Estimated by a model fitted to DFT

* 4H-SiC in P63mc, Bi on Si's site next to P on Si's site: ML-estimated HSE06 E_bind for neutral pair from neutral constituents (energy released on pairing) 1.46 eV
* monoclinic hafnium dioxide in P2₁/c, monoclinic, Lu–Na complex (Lu_{Hf}–Naᵢ): ML-estimated HSE06 E_bind for (Lu_{Hf}-Naᵢ)⁻ from Lu_{Hf}⁻ + Naᵢ⁰ (energy released on pairing) 0.19 eV